Approximate values from a learned model for possibly hypothetical materials (not simulated directly).

formula & functional & remark & result \\
\hline
4H-SiC with an amorphous Sc₀.₈Ga₀.₂O₁.₅ overlayer & ML-r2SCAN with hybrid band edges & a learned potential made the glass; this method failed a lab check & conduction-band edge of Sc₀.₈Ga₀.₂O₁.₅ above that of 4H-SiC 0.49 eV \\
4H-SiC with an amorphous Y₀.₉La₀.₁O₁.₅ overlayer & ML-r2SCAN with hybrid band edges & a learned potential made the glass; this method failed a lab check & conduction-band edge of Y₀.₉La₀.₁O₁.₅ above that of 4H-SiC -0.14 eV \\